All values below are estimates from a machine-learned model of what the named method would give, not calculations or measurements. Some random noise has been added.

What does ML-HSE06 give for the neutral-state binding energy of an added Hf atom on top of the layer in the first coordination shell of one Sb atom in place of a host Mo atom in monolayer MoS2? 5.6 eV.
Turning to one In atom in place of a host Si atom sitting between the Mg film and the SiGe(110) surface (remark: an idealized interface), the ML-r2SCAN best-site segregation energy (interface minus semiconductor interior) amounts to -0.89 eV.
Here the segregation energy for the N_i defect located at the Si(001)/YAs boundary (remark: an idealized interface) is given by ML-r2SCAN as -2.51 eV.
ML-r2SCAN predicts the work of separation after relaxation for the Pd(111)/ZnO(11-20) (wurtzite structure) interface after the addition of 2.3e14 O atoms per square centimetre (remark: not checked against measurements) to be about 1.0 J/m².
The trap binding energy (last interstitial only, all species neutral, positive if trapped) obtained with ML-HSE06 for silicon containing one Ti atom in an interstitial position attached to the vacancy-centred SbV cluster is 2.7 eV.
The impurity-modified work of separation that ML-r2SCAN+rVV10 assigns to CuZn(110) bonded to wurtzite-type GaN(10-10) with Cl at an areal density of 3.0 nm^-2 in between (remark: this method failed its lab check) is about 1.24 J/m².
For the first-neighbour pair formed by one S atom in place of a host Ge atom and a single Br atom replacing Si in SiGe, we find the ML-HSE06 pair stabilization energy (energy saved by combining two neutral defects into a neutral complex) to be about 2.8 eV.
For the Ni(001)/rutile-type RuO2(110) interface with 11.5 atoms of C per square nanometre (remark: not checked against measurements), the relaxed interfacial work of separation expected from ML-r2SCAN is about 1.4 J/m2.
Estimated pair binding energy for a complex of a single S interstitial and Fe on the Ge sublattice at nearest-neighbour separation in SiGe, ordered as zinc blende (the real alloy is random) (remark: all defects neutral) (ML-HSE06): about 0.8 eV.
The ML-HSE06 result for the pair binding energy (energy of the isolated neutral defects minus that of the neutral pair) of the Zr-on-La substitution and interstitial S in adjacent positions in the hexagonal La2O3 lattice is about 4.2 eV.
Method: ML-HSE06; property: neutral-pair binding energy; structure: interstitial Na adjacent to a single Pt interstitial in fluorite CeO2; value: 1.4 eV.
At the ML-r2SCAN level, the bulk-to-interface segregation energy for In occupying one Si site sitting between the amorphous Ta0.7La0.3O2.2 film and the Si(001) surface (remark: an idealized interface; a learned potential made the glass) is about 0.46 eV.
